| compound | symmetry | system | theory | diffusion barrier [eV] |
|---|---|---|---|---|
| InRuO$_4$ | P2$_1$/c | indium diffusion via vacancies, ion charge: 3, path: the easiest | ML-r2SCAN on a learned potential's paths | 1.81 |
| PtZrTiSe$_4$ | Imma | Pt$_{\mathrm{i}}$ diffusion, path: the easiest | ML-r2SCAN on a learned potential's paths | 0.58 |